Estimated by a model fitted to DFT

crystal, method, remark, work of separation [J/m²]
Pt(111)/Ac(100) interface, estimated r2SCAN+rVV10, -, 4.07
F-43m CuBr(110) on Pnma SrHfO3(001), estimated r2SCAN+rVV10, -, 1.08
P4/mmm CuAu(110) on R-3m CuInO2(01-12), estimated r2SCAN+rVV10, this method failed a lab check: work of separation, 1.4
I4/mcm TiSb2(110) on P6/mmm VB2(10-11), estimated r2SCAN+rVV10, -, 2.14
Gd2BiO2(001)/ScNi2(110) interface, estimated r2SCAN+rVV10, -, 2.71
MgPd(111)/Ti2AlC(0001) interface, estimated r2SCAN+rVV10, -, 3.5
Na(110)/Pt3Te4(0001) interface, estimated r2SCAN+rVV10, -, 1.02
Hf5Al3N(10-10)/Ge2ON2(100) interface, estimated r2SCAN+rVV10, this method failed a lab check: work of separation, 3.45
Im-3m Cs(100) on F-43m ZnSe(100), estimated r2SCAN+rVV10, this method failed a lab check: work of separation, 0.87
SrZnO2(001)/Al4C3(0001) interface, estimated r2SCAN+rVV10, -, 1.83
Zr5Si3(10-10)/In(110) interface, estimated r2SCAN+rVV10, -, 2.72
I41/a SrMoO4(101) on I4/mmm Bi2O2Se(112), estimated r2SCAN+rVV10, -, 0.74